RbCuS6 (P-1) by ML-r²SCAN+rVV10 shifted to the HSE06 gap -> direct contribution to the absorption coefficient at 589 nm 2 per μm
UNaCCl4 (No. 12) by ML-r²SCAN+U shifted to the HSE06 gap -> direct contribution to the absorption coefficient at 589 nm 0 per μm
MgK2B4N4H20 (No. 88) by ML-r²SCAN shifted to the HSE06 gap -> direct contribution to the absorption coefficient at 589 nm 0 per μm
CuYAsH (No. 156) by ML-r²SCAN shifted to the HSE06 gap -> direct contribution to the absorption coefficient at 589 nm 12 per μm
ordered W0.5Mo0.5Se0.5S1.5 (No. 187) by ML-r²SCAN+rVV10 shifted to the HSE06 gap -> direct contribution to the absorption coefficient at 589 nm 5 per μm
C20H26CdN4O12Se2 (P-1) by ML-r²SCAN+rVV10 shifted to the HSE06 gap -> direct contribution to the absorption coefficient at 589 nm 0 per μm
HfH6C2N6O6 (P21/c) by ML-r²SCAN+rVV10 shifted to the HSE06 gap -> direct contribution to the absorption coefficient at 589 nm 0 per μm
nickel zinc vanadium oxide Ni3ZnV4O14 (No. 36) by ML-r²SCAN shifted to the HSE06 gap -> direct contribution to the absorption coefficient at 589 nm 0 per μm
C9H10ClNO3 (Cc) by ML-r²SCAN+rVV10 shifted to the HSE06 gap -> direct contribution to the absorption coefficient at 589 nm 0 per μm
lutetium vanadium tungsten oxide LuVW2O8 (No. 13) by ML-r²SCAN+U shifted to the HSE06 gap -> direct contribution to the absorption coefficient at 589 nm 9 per μm
MoCrYCaO6 (No. 7) by ML-r²SCAN+U shifted to the HSE06 gap -> direct contribution to the absorption coefficient at 589 nm 6 per μm
CdGeI4 (C2/m) by ML-r²SCAN+rVV10 shifted to the HSE06 gap -> direct contribution to the absorption coefficient at 589 nm 0 per μm
ZnK4C6N6 (No. 2) by ML-r²SCAN+rVV10 shifted to the HSE06 gap -> direct contribution to the absorption coefficient at 589 nm 0 per μm
Rb3NaAu4Se4 (P1) by ML-r²SCAN+rVV10 shifted to the HSE06 gap -> direct contribution to the absorption coefficient at 589 nm 0 per μm
C6H8PbO4 (No. 2) by ML-r²SCAN+rVV10 shifted to the HSE06 gap -> direct contribution to the absorption coefficient at 589 nm 0 per μm
strontium vanadium oxide Sr4V2O9 (No. 4) by ML-r²SCAN shifted to the HSE06 gap -> direct contribution to the absorption coefficient at 589 nm 0 per μm